Output of a DFT surrogate for possibly hypothetical materials.

crystal & space group & method & energy of formation [eV per atom] \\
\hline
Cu(OH)Br & P-1, no. 2 & ML-HSE06+D3 & -0.7 \\
Y9Si8 & P-31m & ML-r2SCAN & -0.8 \\